# Surrogate-model predictions for materials that may not exist (not simulated directly)

| formula | space group | system | method | work function φ [eV] |
|---|---|---|---|---|
| Ni2Pt7 | P-31m, no. 162 | (10-10) facet | ML-r2SCAN | 5.3 |